Estimated by a model fitted to DFT

With ML-HSE06, we obtain for Sc on Zn's site next to Si on O's site in wurtzite ZnO a binding energy of the pair in charge state +5 of -1.38 eV.

With ML-HSE06, we obtain for the Te-on-O substitution and F occupying one O site on neighbouring sites in monoclinic HfO2 a binding energy with pair and constituents neutral of 0.76 eV.